Estimates from a network trained on simulations for possibly hypothetical materials (not calculations).

When amorphous Si76B19Al5 oxynitride with 18% N is calculated with ML-r2SCAN+rVV10 (remark: a learned potential made the glass), the Young's modulus is 80 GPa.
When the (11-1) surface of Ba2In7BSb2Se17 [P21/c] (from the bulk band edges) is calculated with ML-r2SCAN+rVV10, the ionization potential is 5.68 eV.
We ran ML-r²SCAN on Ga₄PdPt [I422, #97] and found that its bulk modulus is 120 GPa.
When TiGe₂ (010)/YF₃ (010) is calculated with ML-r2SCAN+rVV10 (remark: this method failed a lab check), the work of separation is 0.43 J/m².